Estimated by a model fitted to DFT

Q: What does surrogate r2SCAN+rVV10 give for P63/mmc Be (0001)/P63/mmc V2GaC (10-10)?
A: The W_sep is 2.14 J m⁻².

Task: estimate the surrogate r2SCAN+rVV10 result for Pm-3m Rb3AuO (110)/F-43m InSb (110).
Answer: W_sep 0.4 J m⁻²

Q: What does surrogate r2SCAN+rVV10 give for Fm-3m Ir (110)/Pnma Ir2Si (001)?
A: The W_sep is 5.55 J m⁻².

Q: What does surrogate r2SCAN+rVV10 give for Im-3m Fe (111)/P2/c GdTaO4 (010) (remark: this method failed a lab check: work of separation)?
A: The W_sep is 1.52 J m⁻².

Task: estimate the surrogate r2SCAN+rVV10 result for Pm-3m MgAg (100)/P63/mmc GaSe (0001) (remark: this method failed a lab check: work of separation).
Answer: W_sep 0.53 J m⁻²

Task: estimate the surrogate r2SCAN+rVV10 result for Fd-3m NdPt2(110) on Fm-3m TaN(100).
Answer: W_sep 2.38 J m⁻²

Q: What does surrogate r2SCAN+rVV10 give for Pmc21 AlGaN2 (100) [wurtzite (11-20)]/4H SiC (11-20)?
A: The W_sep is 4.7 J m⁻².

Q: What does surrogate r2SCAN+rVV10 give for Im-3m Cr (110)/R-3m KYS2 (0001) (remark: this method failed a lab check: work of separation)?
A: The W_sep is 0.33 J m⁻².